Predictions of a model fitted to DFT for known or invented materials.

ML-r2SCANh run on Pt₃W₂O₉ [C2, monoclinic] finished: electronic part of the relative permittivity (ε_el) = 7.17
ML-r2SCANh run on CoPtGa₂O₆ [Pbam, orthorhombic] finished: electronic part of the relative permittivity (ε_el) = 5.03
ML-r2SCAN and r2SCAN+rVV10 run on ordered SrCaZnIn₂As₀.₅P₃.₅ [P-1, triclinic] finished: electronic part of the relative permittivity (ε_el) = 9.6
ML-HSEsol run on Al4SiSe4 [I-4] finished: electronic part of the relative permittivity (ε_el) = 6.59